| crystal | symmetry | functional | room-temperature resistivity [micro-ohm cm] |
|---|---|---|---|
| Mo3NNb | P4/nmm | ML-GGA-PBEsol | 14.5 |